Surrogate-model predictions for possibly hypothetical materials (not first-principles results):

Task: estimate the ML-DFT-r2SCAN result for monoclinic La₁₂Cu₅Al (P2/c).
Answer: ωp 1.76 eV

Q: What does ML-DFT-r2SCAN give for a-Fe₆₂Al₁₉B₁₉ (at.%) (remark: a learned potential made the glass)?
A: The ΔE_form is -0.05 eV per atom.

Task: estimate the ML-DFT-r2SCAN result for monoclinic Ta₅CoGa₂ (C2/m).
Answer: B0 199 GPa

Task: estimate the ML-r2SCAN+rVV10 result for monoclinic Au₆Ir₂Se₃S (C2/m).
Answer: shear elastic modulus 20.7 GPa

Task: estimate the ML-DFT-r2SCAN result for tetragonal NdCo₉Si₂ (I4₁/amd).
Answer: ωp 2.53 eV

Q: What does ML-DFT-r2SCAN give for ReN on amorphous HfSiO4 (remark: a learned potential made the glass)?
A: The rigid work of separation is 1.21 J/m².

Q: What does ML-r2SCAN+rVV10 give for C21H28Sr2Te6 (P1)?
A: The hole effective mass mh* is 2.11 m₀.

Q: What does ML-r2SCAN with HSE06 band edges give for La on Sr's site in SrCa(O2)2 (P2/c) (remark: further charges may be stable)?
A: The trap level Et − Ev (+/0) is 3.40 eV.